Estimates from a network trained on simulations for known or invented materials.

We ran ML-DFT-r2SCAN on Al₂Y₅ (R-3m) and found that its energy of formation is -0.23 eV/atom. When AlCa₂CoLu₂O₈ (C2/c) is calculated with ML-DFT-r2SCAN, the energy of formation is -3.12 eV/atom. When AuCo₂GeMg₂Ru₂ (P3) is calculated with ML-DFT-r2SCAN, the shear modulus is 66 GPa. We ran ML-r2SCAN with HSE06 band edges on Nb₃Au₂/AlN(0001) (remark: this method failed a lab check) and found that its electron barrier is 2.51 eV. We ran ML-DFT-HSE06 on La at the Hg position (La_{Hg}) in HgMgS₄Zn₂ (I-42m) (remark: further charges may be stable) and found that its transition level above valence band (+1/0) is 2.66 eV. When N vacancy migration in potassium dicyanamide (P2₁/c) (ion charge: 2, path: the easiest) is calculated with ML-HSE06 on a learned potential's paths, the migration barrier is 0.80 eV. When the (012) face of CuNO₆W (P-1) is calculated with ML-DFT-r2SCAN, the ionization energy is 6.74 eV. When CaN₁₀Sn₇ (Fd-3m) is calculated with ML-r2SCAN+rVV10, the mean electron mass is 0.163 m_e. We ran ML-r2SCAN+rVV10 with HSE06 band edges on C2/c V₂Se₉(110)/Pbam Bi₂Al₄O₉(010) and found that its valence offset (film less substrate) is 1.57 eV. When BN₄₈Sc₁₅W₁₆ (P-1) is calculated with ML-r2SCANh, the energy of formation is -1.07 eV/atom. When the (10-1) surface of Nb5O8F7 (C2/m) is calculated with ML-r2SCAN+rVV10, the work function is 4.82 eV. When non-crystalline 64.8PbO-25.3SiO₂-9.9Lu₂O₃ (mol%) is calculated with ML-r2SCAN+rVV10 (remark: a learned potential made the glass), the formation energy is -2.27 eV/atom.